Surrogate-model predictions

| Formula | Space group | System | Functional | Remark | Result |
|---|---|---|---|---|---|
| bixbyite indium(III) oxide | Ia-3, No. 206 | oxygen–magnesium defect pair (O_i–Mg_In) | surrogate HSE06 | shallow levels aren't counted | transition level above valence band (+1/0) 1.21 eV |
| alpha-aluminum oxide | - | defect pair of vanadium in an interstitial position and a silicon substitutional on oxygen | ML-HSE06 | shallow levels aren't counted | transition level above valence band (+2/+1) 3.33 eV |